Estimates, from a fitted model

ML-estimated formation enthalpy of Gd<sub>0.7</sub>Sm<sub>0.3</sub>NiO<sub>2.968</sub> at 300 K: -2.5 eV/atom
BaSr<sub>5</sub>O<sub>6</sub> — ML-estimated formation enthalpy: -3.01 eV/atom